Surrogate-model predictions

surrogate HSE06 run on monoclinic ZrO2, Cu_Zr-N_O pair finished: binding energy for all-neutral constituents = 3.54 eV
ML-predicted HSE06 run on GaSb-I, Be on Ga's site next to Li on Ga's site finished: binding energy (positive if they attract) (between neutral defects) = -0.46 eV
ML-estimated HSE06 run on zinc-blende GaAs in F-43m, Ge substituting for Ga next to Na in place of one Ga atom finished: binding energy (positive if they attract) (between neutral defects) = 1.65 eV
ML-HSE06 run on α-Ge, complex of substitutional As on the Ge sublattice and Se replacing a Ge atom finished: binding energy (positive if they attract) (As_Ge(+1) + Se_Ge(+2) + 2 e⁻ → As_Ge–Se_Ge(+1)) = 0.42 eV
ML-predicted HSE06 run on rutile TiO2, Sn on Ti's site next to interstitial Na finished: binding energy, neutral complex from neutral partners = -0.06 eV
estimated HSE06 run on monoclinic HfO2, nearest-neighbor pair of a Cr_i interstitial and Mo at a Hf site finished: binding energy associated with Mo_Hf(-1) + Cr_i(-2) → Mo_Hf–Cr_i(-3) = 0.68 eV
ML-predicted HSE06 run on crystalline InGaZnO4, with Ga and Zn ordered in rows, one Zr atom in place of a host Ga atom and a single Hf atom replacing In side by side finished: binding energy (Fermi level at the valence band's top) = -0.07 eV
ML-estimated HSE06 run on SiGe, ordered as zinc blende (the real alloy is random), nearest-neighbour pair of one O atom in an interstitial position and Ru on the Si sublattice finished: binding energy of the +2 complex = 0.24 eV
ML-estimated HSE06 run on sinoite (Si2N2O), In on Si's site next to Y on Si's site finished: energy gain upon In_Si(0) + Y_Si(+1) → In_Si–Y_Si(+1) = 0.58 eV
ML-estimated HSE06 run on diamond cubic Si in Fd-3m, vacancy left by a missing Si atom directly beside one K atom in an interstitial position finished: binding energy (positive if they attract) (between neutral defects) = 1.65 eV
ML-HSE06 run on hexagonal La2O3, Cl on O's site next to Si on La's site finished: complex binding energy, Cl_O(+3) + Si_La(+1) → Cl_O–Si_La(+4) = 0.72 eV
ML-predicted HSE06 run on wurtzite GaN, Cd_Ga-Ta_Ga pair finished: energy lowering upon pairing, Cd_Ga(-1) + Ta_Ga(+1) → Cd_Ga–Ta_Ga(0) = 0.69 eV
ML-HSE06 run on hafnon, HfSiO4, Na on Hf's site next to a vacancy of O finished: neutral binding energy = 6.52 eV
ML-HSE06 run on zircon (ZrSiO4), 1NN complex of In at a site normally held by Zr with substitutional Ti on the Zr site finished: charge-conserving binding energy for In_Zr(0) + Ti_Zr(+1) → In_Zr–Ti_Zr(+1) = 0.14 eV
ML-HSE06 run on 4H-SiC in P63mc, Ge occupying one C site as a nearest neighbour of P on the C sublattice finished: complex binding energy, Ge_C(0) + P_C(+1) → Ge_C–P_C(+1) = -0.13 eV
surrogate HSE06 run on β-Si3N4, Nb_Si-V_Si pair finished: charge-conserving binding energy for Nb_Si(+1) + v_Si(-1) → Nb_Si–v_Si(0) = 1.95 eV
ML-predicted HSE06 run on bixbyite In2O3 in Ia-3, F interstitial with C at an interstitial site as its nearest neighbour finished: binding energy of the +1 complex = 1.22 eV
ML-predicted HSE06 run on β-Ga2O3, Ti on Ga's site next to interstitial Ga finished: fixed-charge binding energy (q = +1) = 0.29 eV
estimated HSE06 run on 2H-WS2, Si at a W site next to Ti on the W site finished: pair binding energy at total charge -1 = 0.23 eV
surrogate HSE06 run on HfZrO4 in Pc, In on Hf's site next to La on Hf's site, an ordered alloy finished: binding energy (positive if they attract) (Fermi level at the conduction band's bottom) = -0.11 eV
surrogate HSE06 run on wurtzite AlN in P63mc, Mo on Al's site next to interstitial H finished: binding energy, neutral complex from neutral partners = 2.55 eV
ML-predicted HSE06 run on rhombohedral LaAlO3, interstitial H atom directly beside P at a site normally held by Al finished: binding energy (positive if they attract) (P_Al(+2) + H_i(+1) → P_Al–H_i(+3)) = -0.07 eV
ML-HSE06 run on ceria (CeO2), Cl in place of one O atom next to substitutional W on the Ce sublattice finished: charge-neutral pair binding energy = 1.04 eV
estimated HSE06 run on wurtzite ZnO, As_O substitution paired with Ga at a Zn site finished: binding energy evaluated at the conduction band's bottom = 0.9 eV
ML-HSE06 run on α-Al2O3, Cl on O's site next to interstitial Fe finished: energy gain upon Cl_O(+1) + Fe_i(+3) → Cl_O–Fe_i(+4) = -1.06 eV
surrogate HSE06 run on c-BN, Mn on the B site next to a N atom at an interstitial site finished: neutral-state association energy = 2.18 eV
estimated HSE06 run on rutile GeO2, Ge on O's site next to Se on O's site finished: pair binding energy for a Fermi level at mid-gap = 1.33 eV
ML-HSE06 run on MgO in Fm-3m, complex formed by vanadium at an interstitial site and a potassium-for-magnesium substitution finished: association energy for K_Mg[−] + vanadium_i[3+] → (K_Mg–vanadium_i)[2+] (energy cost of separating the pair) = 1.57 eV
ML-estimated HSE06 run on diamond, interstitial H beside a Br atom occupying a C site finished: binding energy in the neutral charge state = 2.87 eV
ML-predicted HSE06 run on Cu2O in Pn-3m, nearest-neighbor pair of substitutional Zr on the Cu sublattice and a Mg atom occupying a Cu site finished: complex binding energy, Mg_Cu(+1) + Zr_Cu(+1) → Mg_Cu–Zr_Cu(+2) = -0.2 eV
ML-HSE06 run on 2H-MoS2 in P63/mmc, 1NN complex of a single O atom replacing S with C at an interstitial site finished: binding energy of the neutral pair = 0.81 eV
estimated HSE06 run on tetragonal rutile SnO2, Ge on Sn's site next to interstitial Li finished: energy released by the reaction Ge_Sn(0) + Li_i(+1) → Ge_Sn–Li_i(+1) = 0.18 eV